# Neural-network predictions for possibly hypothetical materials (not first-principles results)

ML-r2SCAN on a learned potential's paths run on Mg2Sc4Cr6Ga3C11 (Pm), Ga vacancy diffusion, path: the easiest finished: migration barrier Em = 1.0 eV